# Predictions of a model fitted to DFT (not calculations)

ML-r2SCAN meta-GGA run on NaPtGa2 (I4), neutral Ga vacancy, Ga-rich finished: defect formation enthalpy ΔHf = 1.37 eV
ML-HSE06 hybrid DFT run on SnHf7O16 (Pmmm) finished: estimated energy gap = 4.63 eV